Bi₂YbZn₂ (P-3m1, trigonal) (ML-estimated thermal conductivity: 2.2 W m⁻¹ K⁻¹)
entry: Li₂.₁As₀.₄₁Se₀.₅₉ | ML-estimated thermal conductivity | 2.44 W/(m K)
At ambient conditions the ML-estimated thermal conductivity κ of GeO₈Te₃ is 2.16 W/m·K.
Be₂CrSb₂ (room temperature) — ML-estimated thermal conductivity κ: 12 W/m·K
Li₃NaTe₂ (ML-estimated coefficient of thermal conductivity: 2.1 W m⁻¹ K⁻¹)
Here, In₅NaSe₈ has an ML-estimated total thermal conductivity of 2.46 W/(m K).
The ML-estimated coefficient of thermal conductivity of Co₅.₀₂₄As₂.₄₀₃₈P₀.₁₀₀₂Al₀.₄₇₂ takes the value 1.02 W/mK.
CsSn₀.₄₈Ge₀.₅₂Br₃ (Pm-3m, cubic) is characterized by an ML-estimated room-temperature thermal conductivity of 0.410 W/mK.